Surrogate-model predictions

- o-HfO2 (Pca21), nearest-neighbor pair of an O_Hf substitution and O in place of one Hf atom: ML-HSE06 binding energy (attraction positive) for O_Hf(+1) + O_Hf(+1) → O_Hf–O_Hf(+2) 1.33 eV
- α-quartz SiO2, Ga on O's site next to Hf on Si's site: estimated HSE06 binding energy evaluated at the valence band's top 2.56 eV
- zinc-blende GaAs, Sn-on-Ga substitution immediately neighbouring one F atom in place of a host As atom: surrogate HSE06 binding energy of the complex formed via F_As(0) + Sn_Ga(+1) → F_As–Sn_Ga(+1) 0.8 eV
- rutile GeO2 (P42/mnm), interstitial Li as a nearest neighbour of one N atom in place of a host O atom: ML-estimated HSE06 binding energy for E_F pinned at mid-gap 0.34 eV
- zinc-blende InP, F on P's site next to interstitial C: ML-estimated HSE06 (remark: shallow levels aren't counted) position of the +1/0 level above the VBM 0.82 eV
- monoclinic Ga2O3, interstitial Li in the first coordination shell of Co at an interstitial site: ML-HSE06 binding energy with pair and constituents neutral -0.28 eV
- Rh (Fm-3m), platinum migration by the vacancy mechanism, fcc, on Rh's site, paired with a vacancy of Rh: estimated r2SCAN migration barrier 1.91 eV
- bixbyite In2O3, Cl replacing an O atom paired with Mo in place of one In atom: ML-estimated HSE06 (remark: shallow levels aren't counted) location of ε(+4/+3) above the valence band edge 1.24 eV
- C (Fd-3m), Fe_int, q = 0, diamond-cubic: ML-estimated HSE06 migration enthalpy 1.38 eV
- 4H-SiC, O substituting for Si paired with substitutional Sn on the C site at nearest-neighbour distance: estimated HSE06 (remark: shallow levels aren't counted) +2/+1 level, VBM-referenced 0.72 eV
- β-Si3N4 (P63/m), Ca_Si-Fe_Si complex: estimated HSE06 binding energy (positive if they attract) (Fermi level at the valence band's top) 0.59 eV
- AlN, Pd_i carrying total charge +2, wurtzite: ML-estimated HSE06 activation energy for migration 1.79 eV
- monoclinic ZrO2, diffusion of interstitial vanadium, +5 charge state: ML-predicted hybrid DFT (HSE06) migration barrier 1.98 eV
- ZnSe (F-43m), interstitially diffusing Zr, q = +1, zinc-blende: ML-estimated HSE06 migration barrier 1.44 eV
- α-Al2O3, complex of Te substituting for O and the Ta_Al substitutional defect at nearest-neighbour separation: ML-HSE06 binding energy for all-neutral constituents 0.87 eV
- Hf0.5Zr0.5O2 in hafnia's polar orthorhombic form, with Hf and Zr in alternate (001) planes, complex of a germanium atom occupying a zirconium site and an extra, interstitial potassium atom: ML-estimated HSE06 energy gain upon Ge_Zr(0) + K_i(+1) → Ge_Zr–K_i(+1) 0.54 eV